Surrogate-model predictions

| compound | space group | system | functional | result |
|---|---|---|---|---|
| sapphire (Al$_{2}$O$_{3}$) | - | Fe atom occupying an Al lattice site neighboring a La atom occupying an Al lattice site (Fe$_{Al}$–La$_{Al}$) | ML-predicted HSE06 | E$_{bind}$ (Fe$_{Al}^{+}$ + La$_{Al}^{+}$ → (Fe$_{Al}$–La$_{Al}$)$^{2+}$, energy cost of separating the pair) 0.39 eV |
| m-HfO$_{2}$ | - | B atom occupying a Hf lattice site neighboring a F atom occupying an O lattice site (B$_{Hf}$–F$_{O}$) | ML-estimated HSE06 | E$_{bind}$ (B$_{Hf}^{-}$ + F$_{O}^{+}$ → (B$_{Hf}$–F$_{O}$)$^{0}$, energy cost of separating the pair) 0.89 eV |
| zinc blende GaP | - | C atom occupying a P lattice site neighboring a Fe atom occupying a Ga lattice site (C$_{P}$–Fe$_{Ga}$) | ML-estimated HSE06 | E$_{bind}$ (E$_{F}$ at midgap, energy cost of separating the pair) -0.2 eV |
| diamond (C) | - | substitutional P impurity neighboring F in an interstitial position (P$_{C}$–F$_{i}$) | ML-HSE06 | E$_{bind}$ (E$_{F}$ at the CBM, energy cost of separating the pair) 0.48 eV |
| 4H-SiC | P63mc | Mn on C's site next to Sn on Si's site | estimated HSE06 | E$_{bind}$ (Mn$_{C}^{3+}$ + Sn$_{Si}^{0}$ → (Mn$_{C}$–Sn$_{Si}$)$^{3+}$, energy cost of separating the pair) 0.18 eV |
| ZrHfO$_{4}$ | No. 7 | Zn atom occupying a Hf lattice site neighboring a Zn atom occupying a Hf lattice site (Zn$_{Hf}$–Zn$_{Hf}$), an ordered alloy | ML-HSE06 | E$_{bind}$ (neutral pair from neutral constituents, energy cost of separating the pair) 1.35 eV |
| zinc blende CdTe | - | C atom occupying a Cd lattice site neighboring O in an interstitial position (C$_{Cd}$–O$_{i}$) | ML-predicted HSE06 | E$_{bind}$ (C$_{Cd}^{0}$ + O$_{i}^{0}$ → (C$_{Cd}$–O$_{i}$)$^{0}$, energy cost of separating the pair) 0.7 eV |
| ZnGaInO$_{4}$ | No. 10 | B atom occupying a Ga lattice site neighboring a Sr atom occupying a Zn lattice site (B$_{Ga}$–Sr$_{Zn}$), an ordered alloy | ML-estimated HSE06 | E$_{bind}$ (B$_{Ga}^{+}$ + Sr$_{Zn}^{+}$ → (B$_{Ga}$–Sr$_{Zn}$)$^{2+}$, energy cost of separating the pair) 0.62 eV |
| wurtzite ZnO | P63mc | Sn on Zn's site next to Y on Zn's site | ML-HSE06 | E$_{bind}$ (Sn$_{Zn}^{+}$ + Y$_{Zn}^{+}$ + e⁻ → (Sn$_{Zn}$–Y$_{Zn}$)$^{+}$, energy cost of separating the pair) -0.03 eV |
| diamond-cubic Ge | Fd-3m | Au on Ge's site next to Ga on Ge's site | estimated HSE06 | E$_{bind}$ (Au$_{Ge}^{0}$ + Ga$_{Ge}^{-}$ → (Au$_{Ge}$–Ga$_{Ge}$)$^{-}$, energy cost of separating the pair) 0.34 eV |
| argutite (GeO$_{2}$) | - | Ga atom occupying a Ge lattice site neighboring a P atom occupying a Ge lattice site (Ga$_{Ge}$–P$_{Ge}$) | ML-estimated HSE06 | E$_{bind}$ (neutral pair from neutral constituents, energy cost of separating the pair) 4.06 eV |
| bixbyite Y$_{2}$O$_{3}$ | - | Al atom occupying an Y lattice site neighboring a Mg atom occupying an Y lattice site (Al$_{Y}$–Mg$_{Y}$) | estimated HSE06 | E$_{bind}$ (neutral pair from neutral constituents, energy cost of separating the pair) 0.56 eV |